Learned estimates of DFT results for possibly hypothetical materials (not simulated directly):

SrCaCu2SbP in P-3m1 by ML-DFT (r2SCAN) -> reflectance (550 nm) 47.4 %
Zn2Si2AsP3 in C2, Zn vacancy, in the growth that favours it most by ML-r2SCAN with HSE06 band edges (remark: further charges may be stable) -> formation energy with Fermi level at valence band top (charge +2) 2.28 eV